1. BaCaFeF7 [P21/c]: ML-r2SCAN+U and HSE06 electronic dielectric constant 2.33
2. LiP4F12 [I-43m]: ML-r2SCAN meta-GGA ε∞ (r2SCAN) 2.03
3. Hg2Rb3F7 [I4/mmm, #139]: ML-HSE06 hybrid DFT electronic dielectric constant 2.36
4. Ge2MoPb6O12 [P2_1/m, #11]: ML-r2SCAN+U and HSE06 electronic dielectric constant 4.94
5. Mo4AlLiO8 [P6_3mc, #186]: ML-r2SCAN+U and HSE06 electronic dielectric constant 5.31
6. RbKO5 [Cc, #9]: ML-r2SCAN and r2SCAN+rVV10 electronic dielectric constant 2.49
7. BiCa2At [P6_3/mmc, #194]: ML-r2SCAN meta-GGA ε∞ (r2SCAN) 7.39
8. MgSr3BaRbSbTe4 [R3m, #160]: ML-r2SCAN meta-GGA ε∞ (r2SCAN) 5.64
9. Y2ZnSe4 [Fd-3m]: ML-r2SCAN meta-GGA ε∞ (r2SCAN) 6.83
10. MoLi4S2N2 [P-1, #2]: ML-HSE06 hybrid DFT electronic dielectric constant 4.34
11. BAsSe4 [I-4, #82]: ML-r2SCAN+rVV10 and HSE06 electronic dielectric constant 7.72
12. Ca3Mg3As4 [Imm2]: ML-r2SCAN meta-GGA ε∞ (r2SCAN) 8.1
13. RbCoF3 [P63/mmc]: ML-HSE06 hybrid DFT electronic dielectric constant 2.28
14. Sr3Cu2F12 [Ia-3d]: ML-r2SCAN meta-GGA electronic dielectric constant 2.64
15. BiNbTiO6 [Cc, #9]: ML-r2SCAN meta-GGA ε∞ (r2SCAN) 5.83
16. SnW3O7 [P2_1/m, #11]: ML-HSE06 hybrid DFT electronic dielectric constant 7.28
17. barium zirconium sulfide (BaZrS3) [Pnma, #62]: ML-r2SCAN meta-GGA electronic dielectric constant 8.1
18. UCaSr2N4 [P-1, #2]: ML-HSE06 hybrid DFT electronic dielectric constant 5.90
19. K3FeF8C [Cm, #8]: ML-HSE06 hybrid DFT electronic dielectric constant 1.94
20. MgPbF4 [Cmc2_1, #36]: ML-PBE0 electronic dielectric constant 2.57
21. Mg2GeSiP4 [I-4, #82]: ML-HSE06 hybrid DFT electronic dielectric constant 7.79
22. Ag2WO4 [C2/c]: ML-r2SCAN meta-GGA electronic dielectric constant 5.26
23. LiNaSiI2Cl4 [P2_1, #4]: ML-r2SCAN meta-GGA ε∞ (r2SCAN) 2.83
24. C10H10O7 [P-1, #2]: ML-HSE06 hybrid DFT electronic dielectric constant 2.70
25. DyNaS2 [R-3m, #166]: ML-r2SCAN and r2SCAN+rVV10 electronic dielectric constant 4.83
26. Zr2HfPd4Sb4 [I-42m]: ML-r2SCAN meta-GGA electronic dielectric constant 17.1
27. InHgSbS [Pca2_1, #29]: ML-r2SCANh electronic dielectric constant 10.5
28. LaBiTeO5 [P-1]: ML-r2SCAN meta-GGA ε∞ (r2SCAN) 4.49
29. CdTl2Se2 [Ibam, #72]: ML-r2SCANh electronic dielectric constant 8.4
30. Sr4In2S5 [R-3m]: ML-r2SCAN meta-GGA ε∞ (r2SCAN) 5.64
31. HfGeTe3 [Pnma, #62]: ML-r2SCAN meta-GGA electronic dielectric constant 12.3
32. LiVWO6 [Cm]: ML-r2SCAN meta-GGA electronic dielectric constant 4.51